Estimates from a network trained on simulations for real and hypothetical materials (not first-principles results).

Formula, Symmetry, System, Theory, Remark, Result
SrV3Ge2Sb7As2, R-3m, -, ML-r2SCAN+rVV10, -, energy of formation -0.3 eV per atom
SrTi4(PO4)6, R-3, Ti on Sr's site, ML-HSE, further charges may be stable, transition level above valence band (+1/0) 3.3 eV
Sr9Ge3O2, P-3m1, "(01-12) surface, from the bulk band edges", ML-HSE, -, ionization potential 2.1 eV
cubic MgAg, Pm-3m, -, ML-r²SCAN, -, resistivity at 300 K 3.6 μΩ cm
C15H18N2O3, P-1, -, ML-r²SCAN, -, electronic permittivity by r2SCAN 2.9
rhombohedral Ti2Pt2Ni, R-3m, -, ML-r²SCAN, -, bulk modulus 198 GPa
orthorhombic Mn2InN, Cmcm, -, ML-r²SCAN, -, bulk modulus 86 GPa
Pb(001) on TiO2(100) (rutile structure), -, -, ML-r2SCAN+rVV10 with HSE06 band edges, -, electron barrier 0.3 eV
Cu2SO4, I41/a, "S migration by the vacancy mechanism, charge: 2, path: the easiest", ML-HSE06 on a learned potential's paths, -, migration barrier 1.7 eV
orthorhombic NbTa2As3, Pmc21, -, ML-r²SCAN, -, plasma frequency 1.9 eV
CuAu(101) bonded to CeO2(111), -, -, ML-r2SCAN+rVV10, this method failed a lab check, work of separation 1.0 J/m²
tetragonal Co2Be9Si, P-4m2, -, ML-r²SCAN, -, shear modulus 163 GPa